Estimates, from a fitted model

# ML-estimated highest optical mode frequency [cm⁻¹]; ML-estimated bulk modulus [GPa]; ML-estimated Young's modulus [GPa]
GdSbS4, 398 50 55
NaYTe2, 171 31 47.9
Mn2P2Br5O [R-3], 707 17 23.5
NaSnHN2, 2165 52 83
CdSn, 108 46 24.3
Mn2C2O7, 1541 90 101
ErFe0.94Ga0.06O3, 652 190 222
CeP2Pd, 346 100 138